Values estimated by a neural network for materials that may not exist.

InGeO3 [#12]; ML-HSE06; static dielectric constant: 10.1
Zr0.7Si0.3O2/1L MoS2 heterojunction; ML-r²SCAN with hybrid band edges (remark: a learned potential made the glass; this method failed a lab check); electron barrier: 2.01 eV
TiN(001) on NaCl(001) (rock salt structure); ML-r²SCAN+rVV10 with HSE06 band edges; electron barrier: 1.65 eV
In0.375Al0.625As/In0.5Al0.5As heterojunction, strained to InP (001); ML-HSE06 + SOC (remark: this method failed a lab check); hole barrier from the first layer into the second: -0.01 eV
BaLaAlTe4 [#11]; ML-r²SCAN; electronic permittivity: 7.24
Ba2Hf7O16 [#148]; ML-r²SCAN; mean linear thermal expansion at 300 K: 7.0 ppm/K
DyH2 (111) on top of SnTe (110); ML-r²SCAN+rVV10 with HSE06 band edges (remark: this method failed a lab check; 4f levels left out); electron barrier: 0.02 eV
ThCo14Si9Ge7 [#31]; ML-r²SCAN; resistivity at 300 K: 34.4 μΩ cm